Surrogate-model predictions

Within ML-estimated hybrid DFT (HSE06), a Sc–vacancy defect pair (ScC–VC) in 4H-SiC (remark: shallow levels aren't counted) is found to have a transition level above valence band (-1/-2) of 2.92 eV.

Within ML-estimated hybrid DFT (HSE06), a B–B defect pair (BGa–BGa) in wurtzite GaN (remark: shallow levels aren't counted) is found to have a transition level above valence band (+1/0) of 0.6 eV.

An Ag–Al defect pair (AgHf–AlHf) in monoclinic HfO2 was studied in ML-predicted hybrid DFT (HSE06) (remark: shallow levels aren't counted), where its transition level above valence band (-1/-2) equals 1.21 eV.

Within estimated hybrid DFT (HSE06), a Ge–Fe defect pair (Ge_{Si}–Fe_{i}) in α-quartz SiO2 (P3_221) (remark: shallow levels aren't counted) is found to have a transition level above valence band (+2/+1) of 1.38 eV.

An As–Ti defect pair (AsN–TiAl) in wurtzite AlN was studied in ML-hybrid DFT (HSE06) (remark: shallow levels aren't counted), where its transition level above valence band (+2/+1) equals 0.54 eV.

Within surrogate hybrid DFT (HSE06), Be on In's site next to interstitial Fe in bixbyite In2O3 (Ia-3) (remark: shallow levels aren't counted) is found to have a transition level above valence band (+2/+1) of 1.19 eV.